Estimates, from a fitted model

Columns: ML-estimated a-axis lattice constant [nm]; ML-estimated hardness [GPa]; ML-estimated melting point T_m [K]
WNaRb2F6 (space group Fm-3m) 0.857 1.79 1100
Fe1.46Ca0.54 (space group Im-3m) 0.6082 3.43 1300
Ge3La2NiO (space group Fd-3m) 0.784 5.5 1600
GdHo2Ni2 (space group I4/mmm) 0.644 2.27 1200
InTeF (space group P4/nmm) 0.4404 1.78 970
CdAl2Ge2 (space group P-3m1) 0.4342 3.35 900
Sn2ZnBe2 (space group P4/nmm) 0.4485 4.29 880
La2Sn2S7 (space group Fd-3m) 1.154 3.36 1400
PbZr0.9Ti0.1O3 (space group R3c) 0.5417 5.6 1600
MnInBiTe4 (space group I-4) 0.6086 1.20 940
Cu0.1In0.9Cr2Se4 (space group Fd-3m) 1.115 3.31 1300
Sr2Au6.86Al2.14 (space group R-3c) 0.817 3.84 1300
EuRb2KCl6 (space group Fm-3m) 1.098 0.89 1000
GaCsH8N4 (space group P4/n) 0.834 2.36 640
PMn0.1Ge1.9 (space group I4/mmm) 0.680 5.1 890
VFeO (space group P-62c) 0.4871 8.2 1900
Ce0.9La0.1O1.885 (space group Fm-3m) 0.5679 8.5 2700
NbSbV (space group F-43m) 0.636 4.74 1800
Ba8CaB6N12 (space group Fd-3m) 0.999 4.68 1500
Ru16Al12Zr3Y5 (space group P-62m) 0.737 8.2 1900
PrAgBi2 (space group P4/nmm) 0.4427 1.36 1200
Ti0.94Hf0.06Ni1.01Sn (space group F-43m) 0.6025 6.2 1600
OsCu13O6 (space group Fm-3c) 0.805 3.01 1400
Ta4.99Cl0.01As4 (space group I4/m) 1.027 6.9 2100
Ba3AgSbO6 (space group R-3c) 0.891 5.2 1600
Sr2Zn0.97Si0.03IrO6 (space group I4/m) 0.5573 7.8 1600
NiAu4Zr (space group F-43m) 0.727 3.99 1400
AgKS (space group P4/nmm) 0.4420 0.55 1100
Mn3Cu0.86Rh0.14N0.87 (space group Pm-3m) 0.3906 8.1 1400
CsOs2S6 (space group Fd-3m) 0.987 4.10 1300
Ti0.8131Zr0.2429Al1.839S0.105 (space group P6_3/mmc) 0.5256 5.6 1700
CoSb2S4 (space group P4_2/mbc) 0.818 1.29 890